# Values estimated by a neural network for real and hypothetical materials

Calculations on amorphous Ga0.94Sc0.06O1.5 with ML-r2SCAN (remark: a learned potential made the glass) yield a predicted bandgap with tail states of 3.2 eV.

With ML-r2SCAN, we obtain for amorphous La0.68Si0.32O1.66 (remark: a learned potential made the glass) a predicted bandgap with tail states of 4.3 eV.

With ML-HSE06, we obtain for amorphous Si0.48La0.26Y0.2Ta0.06O1.8 (remark: a learned potential made the glass) a predicted bandgap with tail states of 5.6 eV.

Calculations on amorphous Si0.08Se0.92 with ML-HSE06 (remark: a learned potential made the glass) yield a predicted band gap excluding tail states of 2.3 eV.

With ML-HSE06, we obtain for amorphous Si0.09As0.52Te0.08Se0.31 (remark: a learned potential made the glass) a predicted band gap excluding tail states of 1.9 eV.

Calculations on amorphous Ga0.09As0.14Te0.77 with ML-r2SCAN+D3 (remark: a learned potential made the glass) yield a predicted band gap excluding tail states of 0.9 eV.

With ML-r2SCAN, we obtain for glassy La$_2$O$_3$/Y$_2$O$_3$-doped SiO$_2$ (6.7 mol% La$_2$O$_3$ and 5 mol% Y$_2$O$_3$) (remark: a learned potential made the glass) a predicted bandgap with tail states of 4.6 eV.

Calculations on amorphous Te84Y16 oxynitride with 40% N with ML-HSE06 (remark: a learned potential made the glass) yield a predicted bandgap with tail states of 2.6 eV.

With ML-r2SCAN+D3, we obtain for amorphous Si0.05As0.04Te0.65Se0.26 (remark: a learned potential made the glass) a predicted band gap excluding tail states of 1.0 eV.

With ML-HSE06, we obtain for amorphous Si0.18As0.16Sb0.15Te0.41Se0.1 (remark: a learned potential made the glass) a predicted band gap excluding tail states of 1.6 eV.

Calculations on amorphous Si53Mg47 oxynitride with 7% N with ML-HSE06 (remark: a learned potential made the glass) yield a predicted bandgap with tail states of 4.7 eV.

With ML-r2SCAN+D3, we obtain for amorphous As–S (10 at.% As and 90 at.% S) (remark: a learned potential made the glass) a predicted band gap excluding tail states of 2.4 eV.

With ML-HSE06, we obtain for amorphous As0.21Se0.41S0.38 (remark: a learned potential made the glass) a predicted band gap excluding tail states of 2.5 eV.

Calculations on amorphous Ga0.05Si0.09Se0.86 with ML-r2SCAN+D3 (remark: a learned potential made the glass) yield a predicted band gap excluding tail states of 1.6 eV.

Calculations on amorphous Al0.72Si0.17La0.11O1.585 with ML-r2SCAN (remark: a learned potential made the glass) yield a predicted bandgap with tail states of 4.2 eV.

With ML-r2SCAN+D3, we obtain for amorphous As0.33Sb0.24Se0.43 (remark: a learned potential made the glass) a predicted band gap excluding tail states of 1.4 eV.